Approximate values: calculated results with some random noise added.

Approximate r2SCAN (VASP, relaxed) puts the electron injection barrier shift for In substituting for Si in plane 5 (site 1, 4 Si neighbors) at the a-Ti0.50Si0.50/Si interface, sample 10 at 0.9 eV.
For Al for Ge in plane 1 (site 2, with 3 Ti, 2 Ge and 1 Si as neighbours) at a contact of amorphous Ti0.50(Si,Ge)0.50 on Si0.5Ge0.5, sample 10, the electron injection barrier shift at the approximate HSE06 (VASP, unrelaxed, k points: 2) level of theory is about 0.1 eV.
Evaluating the electron injection barrier shift for substitutional Sb on Si site 4 (2 Ti and 3 Si neighbors) in the film of the amorphous Ti0.33Si0.67/Si contact (sample 4) with approximate r2SCAN (VASP, relaxed, spin orbit: False) gives about -0.03 eV.
Property: electron injection barrier shift; system: wide model 9 of the a-Ti0.50Si0.50/Si interface with S_Si in plane 4 (site 8, 4 Si in the first shell); approximate r2SCAN (VASP, relaxed) value: about -0.48 eV.
We report the approximate r2SCAN (Ansatz, on VASP's structure) electron injection barrier shift for the tin impurity in a cavity of the amorphous Ti0.50Si0.50 overlayer at its contact with the silicon substrate (site 1, neighbouring 1 Ti and 8 Si, sample 1) as -0.11 eV.
System: Ga for Si in plane 2 (site 3, with 2 Ti and 4 Si as neighbours) at a contact of amorphous Ti0.50Si0.50 on Si, sample 14; functional: approximate r2SCAN (VASP, unrelaxed, k points: 2); electron injection barrier shift: 0.2 eV.
